Output of a DFT surrogate for materials that may not exist (not first-principles results).

With ML-r2SCAN+rVV10, we obtain for Sr5ScS6 in R3 a ħω_p (intraband, unscreened) of 1.91 eV. Calculations on InNiPtTi in F-43m with ML-DFT-r2SCAN yield a ħω_p (intraband, unscreened) of 3.94 eV. With ML-DFT-r2SCAN, we obtain for B4ScV in I4_1/amd a ħω_p (intraband, unscreened) of 3.22 eV. Calculations on Au7La3Pt4 in C2/m with ML-DFT-r2SCAN yield a ħω_p (intraband, unscreened) of 3.23 eV. With ML-DFT-r2SCAN, we obtain for Ba2BiO5Zn in Cmc2_1 a ħω_p (intraband, unscreened) of 1.50 eV. Calculations on AgIn2Y2 in Pmc2_1 with ML-DFT-r2SCAN yield a ħω_p (intraband, unscreened) of 3.15 eV. Calculations on H3Mn2Ru14Ta3 in P-1 with ML-DFT-r2SCAN yield a ħω_p (intraband, unscreened) of 2.77 eV. With ML-DFT-r2SCAN, we obtain for ScTi2Zn9 in P4/mmm a ħω_p (intraband, unscreened) of 3.96 eV. Calculations on AuBNbTi2 in P4/mmm with ML-DFT-r2SCAN yield a ħω_p (intraband, unscreened) of 2.88 eV. With ML-DFT-r2SCAN, we obtain for CaMg5Pt2 in Immm a ħω_p (intraband, unscreened) of 5.43 eV. Calculations on Ga2La6Pt in P-62m with ML-DFT-r2SCAN yield a ħω_p (intraband, unscreened) of 2.17 eV. With ML-DFT-r2SCAN, we obtain for InRu2 in Pnma a ħω_p (intraband, unscreened) of 3.78 eV. Calculations on Mg3Sc3Si2Sn in Fm-3m with ML-DFT-r2SCAN yield a ħω_p (intraband, unscreened) of 2.94 eV. Calculations on Au4GaNb2 in C2/m with ML-DFT-r2SCAN yield a ħω_p (intraband, unscreened) of 3.86 eV. Calculations on Cu2NbRh8 in P3m1 with ML-DFT-r2SCAN yield a ħω_p (intraband, unscreened) of 4.53 eV. Calculations on AlCr2V3 in P4/mmm with ML-DFT-r2SCAN yield a ħω_p (intraband, unscreened) of 2.83 eV. With ML-DFT-r2SCAN, we obtain for Co2FeMo in P4/mmm a ħω_p (intraband, unscreened) of 4.68 eV. Calculations on Fe2Nb5 in R-3m with ML-DFT-r2SCAN yield a ħω_p (intraband, unscreened) of 3.40 eV. With ML-DFT-r2SCAN, we obtain for Ir14MoRh2W7 in Cmcm a ħω_p (intraband, unscreened) of 4.15 eV. Calculations on KMg5Sn2 in Immm with ML-DFT-r2SCAN yield a ħω_p (intraband, unscreened) of 2.95 eV. Calculations on Ge2La3Ni3 in Cmcm with ML-DFT-r2SCAN yield a ħω_p (intraband, unscreened) of 2.19 eV. Calculations on As2Cr5SbTaTh6 in Amm2 with ML-DFT-r2SCAN yield a ħω_p (intraband, unscreened) of 1.69 eV. With ML-DFT-r2SCAN, we obtain for InSe2Ti in R-3m a ħω_p (intraband, unscreened) of 3.96 eV. Calculations on Co3Zn in Pm-3m with ML-DFT-r2SCAN yield a ħω_p (intraband, unscreened) of 6.22 eV. With ML-DFT-r2SCAN, we obtain for FeMnSi2 in P4/mmm a ħω_p (intraband, unscreened) of 5.28 eV. With ML-DFT-r2SCAN, we obtain for ordered TiSi2.25Ge0.75 in C2/c a ħω_p (intraband, unscreened) of 3.42 eV. Calculations on Hf6Pt14SiV in Fddd with ML-DFT-r2SCAN yield a ħω_p (intraband, unscreened) of 2.28 eV. Calculations on Sm2CdGe2 in P4/mbm with ML-DFT-r2SCAN yield a ħω_p (intraband, unscreened) of 2.85 eV. Calculations on Co6Ge4VZr in Imm2 with ML-DFT-r2SCAN yield a ħω_p (intraband, unscreened) of 1.71 eV. Calculations on Sr2Pt2Ga in Immm with ML-DFT-r2SCAN yield a ħω_p (intraband, unscreened) of 4.20 eV. Calculations on La3MgZn2 in P-3m1 with ML-DFT-r2SCAN yield a ħω_p (intraband, unscreened) of 3.03 eV. Calculations on Au8Bi3In6Mg4Sn3 in R3m with ML-DFT-r2SCAN yield a ħω_p (intraband, unscreened) of 4.78 eV.